Surrogate-model predictions

Pnma CoB(210) on I4mm BaSrTi2O6(110) [perovskite (100)] by ML-r²SCAN+rVV10 (remark: this method failed a lab check: work of separation) => work of separation (WoS) 1.6 J/m2